Estimated by a model fitted to DFT

| compound | space group | system | method | result |
|---|---|---|---|---|
| zinc-blende cadmium telluride | - | Pd interstitial migration, net charge 0 | surrogate DFT (r2SCAN) | migration barrier 0.47 eV |
| 4H-silicon carbide | - | Fe_i–Sc_Si complex | ML-estimated hybrid DFT (HSE06) | pairing energy ((Sc_Si–Fe_i)^1- formed from Sc_Si^1- + Fe_i^0, energy released on pairing) 0.47 eV |
| InGaZnO4 (IGZO) | P2/m, no. 10 | Al_In–Al_In complex, ordered alloy structure | ML-predicted hybrid DFT (HSE06) | pairing energy ((Al_In–Al_In)^2+ formed from Al_In^1+ + Al_In^1+, energy released on pairing) 0.06 eV |
| fcc rhodium | - | diffusion of the N_Rh-Va_Rh complex | ML-predicted DFT (r2SCAN) | migration barrier 1.18 eV |
| wurtzite GaN | P63mc | Ti on Ga's site next to interstitial Mn | ML-hybrid DFT (HSE06) | pairing energy (Fermi energy at mid-gap, energy released on pairing) -0.16 eV |
| hexagonal lanthanum oxide | - | Mo_La–Lu_La complex | surrogate hybrid DFT (HSE06) | pairing energy (Fermi energy at the conduction band edge, energy released on pairing) 0.02 eV |
| diamond-cubic germanium | - | W interstitial migration, doubly positive | ML-predicted hybrid DFT (HSE06) | migration barrier 1.24 eV |
| zinc-blende AlAs | F-43m | Te on As's site next to interstitial Fe | ML-estimated hybrid DFT (HSE06) | pairing energy (Fermi energy at the conduction band edge, energy released on pairing) 0.11 eV |